A fitted model's guesses for materials that may not exist (not simulated directly):

Zr3Mg [P63/mmc], Zr and Mg on each other's sites, charge: 0 by ML-r2SCAN => formation energy of a pair of neighbouring anti-site defects 0.7 eV
monoclinic Ti<sub>3</sub>MnPt<sub>9</sub>O<sub>26</sub> [C2/c], Pt_Ti + Ti_Pt antisite pair, charge: 0 by ML-r2SCAN => formation energy of a pair of neighbouring anti-site defects 0.1 eV